Surrogate-model predictions

SiC (P63mc), Cu in interstitial configuration carrying total charge +2, 4H / surrogate r2SCAN / long-range migration barrier 1.77 eV